# Values estimated by a neural network for real and hypothetical materials

At the ML-r2SCAN+rVV10 level, Cu2CdGeSe4 (space group I-42m) shows an estimated lowest direct bandgap of 0.16 eV.
According to ML-r2SCAN+rVV10 shifted to the HSE06 gap, K2Sr3I8 (space group C2/m, monoclinic) has an ideal solar cell efficiency for a 0.5 μm thick absorber with direct absorption only of 0.0 %.